lithium indium disulfide (LiInS₂) (R3̄m, rhombohedral) by ML-r²SCAN => orientation-averaged linear expansion coefficient α(300 K) 24.2 ppm/K